Estimates for ideal, clean interfaces

## orthorhombic BaTiO3(010) on top of orthorhombic Ag2SO4(011)
ML-predicted r²SCAN+rVV10 results
interfacial work of separation: 1.3 J/m^2